The numbers that follow are not calculations or measurements: all are machine-learned estimates of what the specified method would give. Some random noise has been added.

The neutral-pair binding energy that surrogate HSE06 assigns to Ti at an interstitial site next to the Bi-on-O substitution in SrTiO3 (I4/mcm) is 3.0 eV.
Method: surrogate HSE06; property: defect-pair binding energy (all species neutral, positive for attraction); structure: HfSiO4 containing an interstitial Mo atom and one Ba atom in place of a host Hf atom as nearest neighbours; value: about 7.0 eV.
With surrogate r2SCAN, the relaxed adhesion energy (work per area to split the interface, minimized over which surface keeps the impurity) for In(101) on ScB2(10-11) (aluminium diboride structure) with O at an areal density of 6.0 nm^-2 trapped beneath the film (remark: not checked against measurements) is 0.8 J/m².
We consider one Sb atom in place of a host O atom paired with vanadium occupying one Sc site at nearest-neighbour distance in bixbyite Sc2O3, for which the surrogate HSE06 pair binding strength (energy by which the neutral pair lies below its separate neutral constituents) is 3.6 eV.
Based on surrogate r2SCAN+rVV10, the work of separation after relaxation for an interface holding S impurities at 9.8e14 cm⁻² between Cd(0001) and LiNbO3(11-20) (lithium niobate structure) (remark: this method failed a lab check: a work of adhesion's change between two substrates) is estimated at 0.5 J/m2.
For Ir(001) bonded to ZrO2(-111) (baddeleyite structure) with O at an areal density of 6.8 nm^-2 in between (remark: this method failed a lab check: a work of adhesion's change between two substrates), we find the surrogate r2SCAN+rVV10 relaxed adhesion energy (work per area to split the interface, minimized over which surface keeps the impurity) to be about 1.35 J/m2.
The surrogate r2SCAN+rVV10 value of the relaxed separation energy per unit area for RuSi(110) (caesium chloride structure) covered first with 13.9 C atoms per square nanometre and then with In(101) (remark: this method has passed no lab check, and failed one on pairs that react) is 0.8 J/m2.
The surrogate r2SCAN number for the segregation energy (negative when the best interface site is more stable than a site inside the semiconductor) of an interstitial Cr atom at the plane of contact between Mo3Si and SiGe(110) (remark: an idealized interface) is -2.6 eV.
Surrogate HSE06 | Bi at a site normally held by C next to Ge on the C sublattice in C (Fd-3m) | association energy (energy released on pairing, with all species neutral) | -2.0 eV
For one Na atom in an interstitial position at the Si(110) face beneath a layer of VPt2 (remark: an idealized interface), surrogate r2SCAN gives the segregation energy (energy change on moving the dopant from inside the semiconductor to its most stable interface site) as -2.1 eV.
With surrogate HSE06, the binding energy for substitutional Mg on the Ti site with a single O interstitial as its nearest neighbour in anatase TiO2 (remark: all defects neutral) is about 0.3 eV.
With exchange and correlation described by surrogate r2SCAN+rVV10, the interfacial work of separation for Pd(001) in contact with IrO2(110) (rutile structure) across an interface containing 8.0 atoms/nm² of Mg (remark: this method has passed no lab check, and failed one on pairs that react) is about 3.2 J/m².
